Rough figures, taken from calculations and perturbed at random

We ran approximate hybrid DFT (HSE06) on a H_i-P_C pair in diamond (carbon) and found that its binding energy (positive if they attract) (between neutral defects) is 3.17 eV.
When a N_i-B_Ga pair in hexagonal gallium nitride is calculated with approximate hybrid DFT (HSE06), the binding energy (positive if they attract) (B_Ga(0) + N_i(+2) → B_Ga–N_i(+2)) is 1.35 eV.
We ran approximate hybrid DFT (HSE06) on an Y_Al-Sc_Al pair in 2H-aluminum nitride and found that its binding energy (positive if they attract) (Sc_Al(0) + Y_Al(0) + e⁻ → Sc_Al–Y_Al(-1)) is 0.53 eV.
We ran approximate hybrid DFT (HSE06) on a Si_Hf-P_Si pair in hafnium silicate (HfSiO4) (space group I41/amd) (remark: P_Si–Si_Hf(-5) can rearrange into a lower defect; P_Si–Si_Hf(-5) may not be converged; some electrons of P_Si(-5) may be the host's own; P_Si(-5) may not be converged) and found that its binding energy (positive if they attract) (Fermi level at the conduction band's bottom) is 0.38 eV.